Estimates from a network trained on simulations for materials that may not exist.

Au5Pt10Ti4Zn5 (space group R-3m, #166) was studied in ML-r²SCAN, where its predicted band-gap energy equals 0.0 eV.

amorphous Si0.75Ti0.15Al0.1Ox was studied in ML-r²SCAN (remark: a learned potential made the glass), where its low-frequency dielectric constant equals 5.0.

CaF6Ru (space group C2, #5) was studied in ML-HSE06, where its predicted band-gap energy equals 2.5 eV.

Within ML-r2SCAN+rVV10, the VC(001)–Ta(110) interface (remark: this method failed a lab check) is found to have a work of separation (WoS) of 4.2 J m⁻².